Machine-learned estimates follow: all values approximate what the named method would give, and none is a calculation or measurement. Some random noise has been added.

Turning to the Mo–F complex (Mo_In–F_i) in CuAu-I ordered InGaAs2 (P-4m2, alloy with ordered site occupancy), the ML-predicted HSE06 binding energy E_b for neutral defects (> 0 is attractive) amounts to 1.45 eV.
Checked the ML-predicted HSE06 association energy (neutral defects, positive if bound) for the S–Y complex (S_O–Y_Zr) in zircon-type ZrSiO4 and got about 0.7 eV.
ML-predicted HSE06 pairing energy for neutral pair from neutral constituents (positive means attraction) for the complex formed by a Ti dopant on an Al site and a Ni dopant on a La site in rhombohedral AlLaO3 (R-3c, #167): 1.0 eV.
Result for a complex of the S vacancy and Br at the S position in zincblende zinc sulphide (F-43m), ML-predicted HSE06 level, E_bind (neutral pair from neutral constituents, isolated defects minus complex): 1.4 eV.
The ML-predicted HSE06 binding energy (positive = bound) for neutral defects for the V_O-P_Si associate in ZrSiO4 (zirconium silicate) (#141) is 1.2 eV.
The ML-predicted HSE06 value of the binding energy of the complex for neutral defects (energy released on pairing) for N_As–C_i in zinc-blende AsGa is about 2.6 eV.
Going by ML-predicted HSE06, the pair dissociation energy (energy needed to split the neutral pair into isolated neutral defects) for Mn on the Mo sublattice and an adsorbed Ni atom side by side in 1L-MoS<sub>2</sub> should be 1.6 eV.
Our ML-predicted HSE06 estimate of the binding energy (positive if they attract) (between neutral defects) for Mg incorporated on the Cu sublattice paired with an interstitial N atom in cuprite dicopper oxide is 2.1 eV.
Within the ML-predicted HSE06 approximation, the binding energy (positive if they attract) (between neutral defects) for the Al-O pair (Al_Si–O_i) in zircon-type HfSiO4 takes the value 1.24 eV.
With ML-predicted HSE06, the complex binding energy (neutral defects, energy released on pairing) for a pair made of a Sc interstitial defect and a Na interstitial defect in HfSiO4 (I4_1/amd) is 0.14 eV.
Note on a pair of adjacent defects in 1L-MoTe<sub>2</sub> comprising one Hf atom in place of a host Te atom and a single Re atom replacing Te: neutral-state binding energy with ML-predicted HSE06 is 1.45 eV.
Based on ML-predicted HSE06, the E_b for neutral defects (> 0 is attractive) for a hafnium dopant on an aluminum site paired with a silicon dopant on an aluminum site (Hf_Al–Si_Al) in wurtzite aluminum nitride (P6_3mc) is estimated at 0.8 eV.
For the binding energy of the complex (neutral pair from neutral constituents, energy cost of separating the pair) for Bi_P-Na_i in ZB InP, the ML-predicted HSE06 value is 0.7 eV.
We consider F on Se's site next to interstitial Nb in zinc-blende ZnSe (F-43m), for which the ML-predicted HSE06 pair binding energy (positive if bound) for neutral pair from neutral constituents is 1.7 eV.
In the ML-predicted HSE06 description of a single Sn atom replacing W and the F_Se substitutional defect on neighbouring sites in 1L-WSe<sub>2</sub>, the binding energy (drop in energy from two distant neutral defects to one neutral pair) is 2.5 eV.
ML-predicted HSE06 binding energy (positive if they attract) (between neutral defects) for a Pt–Cu defect pair (Ptᵢ–Cuᵢ) in θ-Al₂O₃: about 1.4 eV.
